# Surrogate-model predictions for possibly hypothetical materials (not simulated directly)

We ran ML-r²SCAN on α-SeTi2 and found that its second-order elastic constant C33 is 242 GPa. When Al3FeGa2 (P4/mmm) is calculated with ML-r²SCAN, the lowest plasmon energy is 16 eV. We ran ML-r²SCAN on Na2PRbS4 (P-421c) and found that its r2SCAN-calculated gap in the absence of spin-orbit effects is 2.9 eV. When Ir2Sn3Zn3 (P-62m) is calculated with ML-r²SCAN, the hydrostatic bulk modulus is 116 GPa.